Task: estimate the ML-HSE06 result for Cs4CaCdBr6Cl2 [P21/c].
Answer: predicted band-gap energy 4.91 eV

Task: estimate the ML-HSE06 result for Pb2MoO4(SO4) [R-3c].
Answer: predicted band-gap energy 3.95 eV

Q: What does ML-HSE06 give for Ag3GaSiO5 [P4/n]?
A: The predicted band-gap energy is 1.92 eV.

Task: estimate the ML model of an optimally tuned hybrid with spin-orbit coupling result for triclinic ZrNbSbO₆ [P1̄].
Answer: predicted band-gap energy 4.20 eV

Task: estimate the ML-HSE06 result for orthorhombic Cs₃KU₄Tl₈Br₂₄ [Cmc2₁].
Answer: predicted band-gap energy 2.59 eV

Q: What does ML-HSE06 give for cubic Cs₂HfBr₆ [Fm3̄m]?
A: The predicted band-gap energy is 4.41 eV.

Q: What does ML-HSE06 give for cubic Pr₆Ni₈Ge₃IrS₁₁ [Fm3̄m] (remark: 4f levels left out)?
A: The predicted band-gap energy is 0.00 eV.

Task: estimate the ML-HSE06+D3 result for Na7AsTe2 [Cmcm].
Answer: predicted band-gap energy 1.46 eV

Task: estimate the ML-HSE06 result for monoclinic Co₈Mn₈VSi₇O₃₂ [Cm].
Answer: predicted band-gap energy 2.74 eV

Task: estimate the ML-HSE06 result for Ra24Sb15O60(PO4) [R3m].
Answer: predicted band-gap energy 3.83 eV

Q: What does ML-HSE06 give for orthorhombic Li₂SmTcH₁₂ [Pmmn] (remark: 4f levels left out)?
A: The predicted band-gap energy is 3.31 eV.

Q: What does ML-HSE06 give for tetragonal Cu₂FeSSe₄ [I4̄2m]?
A: The predicted band-gap energy is 0.00 eV.